{"compound": "Al1 In2 Sn3 Y2", "space_group": "Pmmm", "method": "ML-DFT (r2SCAN)", "plasma frequency [eV]": 6.13}